Estimated by a model fitted to DFT

estimated r²SCAN+rVV10 run on film of hexagonal LiPd (10-10) on hexagonal Zr5Al3C (10-10) finished: work of separation (WoS) = 3.4 J/m^2
estimated r²SCAN+rVV10 run on film of tetragonal BaAu2O4 (101) on rhombohedral RbLuO2 (0001) finished: work of separation (WoS) = 0.7 J/m^2
estimated r²SCAN+rVV10 run on CoAl(110) on Si2N2O(010) (sinoite structure) (remark: this method failed its lab check) finished: interfacial cleavage energy = 2.1 J/m^2
estimated r²SCAN+rVV10 run on film of cubic C (110) on rhombohedral ZnTiO3 (10-14) finished: work of separation (WoS) = 1.4 J/m^2
estimated r²SCAN+rVV10 run on AgMg(110) on OsO2(110) (rutile structure) (remark: this method has passed no lab check, and failed one on pairs that react) finished: interfacial cleavage energy = 2.4 J/m^2
estimated r²SCAN+rVV10 run on film of hexagonal Hf (0001) on cubic TlCl (110) (remark: this method failed a lab check: work of separation) finished: work of separation (WoS) = 1.5 J/m^2
estimated r²SCAN+rVV10 run on film of hexagonal ZnO (10-10) on orthorhombic Rb2Se3 (110) finished: work of separation (WoS) = 0.5 J/m^2
estimated r²SCAN+rVV10 run on Fm-3m NaCl(100) on Fm-3m NdN(100) finished: work of separation (WoS) = 0.4 J/m^2
estimated r²SCAN+rVV10 run on film of cubic CoAl (110) on cubic V (110) finished: work of separation (WoS) = 4.7 J/m^2
estimated r²SCAN+rVV10 run on film of hexagonal MoTe2 (0001) on rhombohedral RbTbSe2 (11-20) finished: work of separation (WoS) = 0.4 J/m^2
estimated r²SCAN+rVV10 run on film of tetragonal ThOSe (001) on cubic SnTe (100) finished: work of separation (WoS) = 0.3 J/m^2
estimated r²SCAN+rVV10 run on film of orthorhombic Ca3GeO (121) on cubic BAs (110) finished: work of separation (WoS) = 1 J/m^2
estimated r²SCAN+rVV10 run on film of tetragonal RuO2 (100) on orthorhombic CsS (011) (remark: this method failed a lab check: work of separation) finished: work of separation (WoS) = 0.6 J/m^2
estimated r²SCAN+rVV10 run on film of cubic TiTc (111) on cubic Si (100) (remark: this method failed a lab check: work of separation) finished: work of separation (WoS) = 4.9 J/m^2
estimated r²SCAN+rVV10 run on P4/nmm TaMoN(001) on Fm-3m HgPo(110) finished: work of separation (WoS) = 1.3 J/m^2
estimated r²SCAN+rVV10 run on Zr(0001) on TiSi-ended Ti5Si3(0001) (Mn5Si3 structure) (remark: this method has passed no lab check, and failed one on pairs that react) finished: interfacial cleavage energy = 3.6 J/m^2
estimated r²SCAN+rVV10 run on film of cubic ThTe (110) on cubic YB12 (111) finished: work of separation (WoS) = 3.5 J/m^2
estimated r²SCAN+rVV10 run on film of cubic Mo (111) on orthorhombic HfSi (001) finished: work of separation (WoS) = 3.6 J/m^2
estimated r²SCAN+rVV10 run on C2/m In2Ge2O7(110) on Fm-3m RbF(100) finished: work of separation (WoS) = 0.6 J/m^2
estimated r²SCAN+rVV10 run on P63/mmc Nb2GaC(0001) on P-62m TaN(11-20) finished: work of separation (WoS) = 4.5 J/m^2
estimated r²SCAN+rVV10 run on Fd-3m Ge(111) on F-43m BAs(111)A finished: work of separation (WoS) = 2.2 J/m^2
estimated r²SCAN+rVV10 run on film of cubic Ag (111) on cubic Fe3Al (111) finished: work of separation (WoS) = 2.5 J/m^2
estimated r²SCAN+rVV10 run on TiN (001) coating on TeO2 (101) (remark: this method failed a lab check: a work of adhesion's change between two substrates) finished: interfacial cleavage energy = 0.8 J/m^2
estimated r²SCAN+rVV10 run on C2/m Nb6C5(11-1) on P63/mmc Ta2GaC(0001) finished: work of separation (WoS) = 4.3 J/m^2
estimated r²SCAN+rVV10 run on Fm-3m Al(111) on P21/m ZrSe3(001) (remark: this method failed a lab check: work of separation) finished: work of separation (WoS) = 0.7 J/m^2
estimated r²SCAN+rVV10 run on Cu3Au (111) coating on HfSi2 (111) (remark: this method has passed no lab check, and failed one on pairs that react) finished: interfacial cleavage energy = 2.7 J/m^2
estimated r²SCAN+rVV10 run on film of orthorhombic WTe2 (001) on rhombohedral SrNiF6 (11-20) (remark: this method failed a lab check: work of separation) finished: work of separation (WoS) = 0.5 J/m^2
estimated r²SCAN+rVV10 run on film of cubic Rh (110) on cubic CoSi2 (110) finished: work of separation (WoS) = 4.8 J/m^2
estimated r²SCAN+rVV10 run on film of cubic ScRh3 (110) on tetragonal Pd4Se (110) finished: work of separation (WoS) = 4.2 J/m^2
estimated r²SCAN+rVV10 run on film of cubic LaCd (111) on tetragonal TiAlN2 (001) [rock salt (100)] finished: work of separation (WoS) = 1.5 J/m^2
estimated r²SCAN+rVV10 run on film of hexagonal SrAg5 (10-10) on TaN (10-10) [P-6m2] finished: work of separation (WoS) = 1.8 J/m^2
estimated r²SCAN+rVV10 run on Fm-3m HoTe(100) on P4/mmm SrNb4O6(001) finished: work of separation (WoS) = 1.7 J/m^2